Learned estimates of DFT results for known or invented materials (not simulated directly):

With ML-r2SCAN with HSE06 band edges, we obtain for a NbGa3/Ge(110) Schottky contact (remark: this method failed a lab check) an electron barrier height of 0.55 eV. Calculations on a Ti3Pd5/AlGaN2(0001) Schottky contact with ML-r2SCAN with HSE06 band edges (remark: this method failed a lab check) yield an electron barrier height of 1.28 eV. Calculations on a TiPdGe/BP(001) Schottky contact with ML-r2SCAN with HSE06 band edges (remark: this method failed a lab check) yield an electron barrier height of 1.00 eV. With ML-r2SCAN with HSE06 band edges, we obtain for a HfN/Si(001) Schottky contact, with Au segregated at the interface (remark: this method failed a lab check) an electron barrier height of 0.50 eV. Calculations on a BeAu/F-terminated diamond(001) Schottky contact with ML-r2SCAN with HSE06 band edges (remark: this method failed a lab check) yield an electron barrier height of 1.15 eV. With ML-r2SCAN with HSE06 band edges, we obtain for a CaBi2/Si(111) Schottky contact, with Ga segregated at the interface (remark: this method failed a lab check) an electron barrier height of 0.64 eV. With ML-r2SCAN with HSE06 band edges, we obtain for a HfNi2Si2/Si(110) Schottky contact, with W segregated at the interface (remark: this method failed a lab check) an electron barrier height of 0.49 eV. With ML-r2SCAN with HSE06 band edges, we obtain for a MgCu2/ZnO(0001) Schottky contact (remark: this method failed a lab check) an electron barrier height of -0.44 eV. With ML-r2SCAN with HSE06 band edges, we obtain for a PdSn/GaN(10-10) Schottky contact (remark: this method failed a lab check) an electron barrier height of 1.27 eV. Calculations on a Pd5In3/GaSb(110) Schottky contact with ML-r2SCAN with HSE06 band edges (remark: this method failed a lab check) yield an electron barrier height of 0.35 eV. Calculations on a MoN/O-terminated diamond(110) Schottky contact with ML-r2SCAN with HSE06 band edges (remark: this method failed a lab check) yield an electron barrier height of 3.41 eV. Calculations on a VNi2/GaAs(001) Schottky contact with ML-r2SCAN with HSE06 band edges (remark: this method failed a lab check) yield an electron barrier height of 0.67 eV.